# Approximate values from a learned model for materials that may not exist

| crystal | space group | system | method | remark | result |
|---|---|---|---|---|---|
| La4MnOS6 | P63mc | La and Mn on each other's sites, charge: 0 | ML-DFT (r2SCAN) | - | energy required to interchange two atoms on nearby lattice sites 1.81 eV |
| Cs₂Se₃ | #71 | - | ML-r²SCAN+rVV10 | - | predicted electronic band gap 1.02 eV |
| YLa₃O₆ | #5 | - | ML-DFT (r2SCAN) | - | electronic part of the relative permittivity at the r²SCAN level 3.97 |
| Sr2Ni7F18 | P-1 | - | ML-hybrid DFT (HSE06) | - | high-frequency relative permittivity 2.38 |
| Mo2Ge | I4/mcm | - | ML-PBEsol with spin–orbit coupling | - | electrical resistivity at 300 K 46.1 uOhm cm |
| orthorhombic Co₂Si(101) covered by bcc Na(110) | - | - | ML-r²SCAN+rVV10 | this method failed a lab check | W_sep 1.53 J/m^2 |
| Sc₂Pt₂Ge₃ | #63 | - | ML-DFT (r2SCAN) | - | intraband plasma frequency 2.47 eV |
| RbHfReN4 | R-3m | - | ML-r²SCAN+rVV10 | without LO-TO splitting | highest optical phonon frequency at Γ 1022 cm-1 |
| ScRh₅In₄ (001) | #123 | - | ML-DFT (r2SCAN) | - | surface energy γ 1.55 J/m^2 |
| NiSiO₄ (001) | #8 | - | ML-r²SCAN+U | - | valence band maximum below the vacuum level 8.00 eV |
| BaMo₄(PO₄)₆ | #1 | - | ML-PBEsol+U | without LO-TO splitting | highest optical phonon frequency at Γ 1222 cm-1 |
| Ca₃Al₆SnB₂Te₁₂S₄ | #2 | vacancy-mediated Al self-diffusion, ion charge: 2, path: the easiest | ML-r²SCAN+rVV10 on a learned potential's paths | - | E_mig 1.13 eV |
| Ce21As8N16O3 | P42/mmc | - | ML-DFT (r2SCAN) | - | shear modulus of elasticity 53 GPa |
| melt-quenched amorphous 43.1MgO·20.3Al₂O₃·26.1HfO₂·10.5Li₂O | - | - | ML-r²SCAN+rVV10 | a learned potential made the glass | modulus of elasticity 128 GPa |
| amorphous Ta56Bi38Co6 oxide | - | - | ML-r²SCAN with HSE06's shift | a learned potential made the glass; this method failed a lab check | predicted Tauc gap energy ET 4.10 eV |
| Ba₄Mn₄SiO₃(VO₄)(V₂O₇)₃ | #1 | - | ML-r²SCAN+U | - | bulk modulus B0 64 GPa |
| H in Pt at 500 K | - | - | ML-DFT (r2SCAN) | - | segregation free energy at grain boundaries (ΔF_seg) -0.15 eV |
| Hf6C4In | Cmcm | neutral Hf vacancy, Hf-rich | ML-DFT (r2SCAN) | - | energy of formation 4.25 eV |
| P-4m2 AlGaAs2(100) [zincblende (110)] on P-1 HfZrO4(001) [baddeleyite (001)] | - | - | ML-r²SCAN+rVV10 with HSE06 band edges | - | band offset VBM(AlGaAs₂) − VBM(HfZrO₄) 3.44 eV |
| Li₂Ba₂NdLuF₁₂ (0001) | #143 | - | ML-DFT (r2SCAN) | - | surface energy γ 0.54 J/m^2 |
| BeAg2SnSb2 | P-3m1 | - | ML-r²SCAN+rVV10 | - | predicted electronic band gap 0.00 eV |
| PbTiO₃/LaAl₀.₇₅Lu₀.₂₅O₃ interface, strained to SrTiO₃ (001) | - | - | an ML model of a dielectric-dependent hybrid with spin–orbit coupling | this method failed a lab check | band offset CBM(LaAl₀.₇₅Lu₀.₂₅O₃) − CBM(PbTiO₃) 2.79 eV |
| Ba₇W₄O₁₉ | #12 | interchange of one W atom and one Ba atom, charge: 0 | ML-DFT (r2SCAN) | - | energy required to interchange two atoms on nearby lattice sites 5.17 eV |
| Rb₂Cd₄In₂As₄S₁₁ | #18 | - | ML-DFT (r2SCAN) | - | predicted electronic band gap 1.94 eV |